Estimates from a network trained on simulations for known or invented materials (not first-principles results).

crystal	symmetry	functional	result
Sm2Pd21As6	No. 225	ML-DFT (r2SCAN)	modulus of rigidity 32.7 GPa
As2Se2S	No. 12	ML-GW (G0W0 from r²SCAN)	estimated E_gap 1.24 eV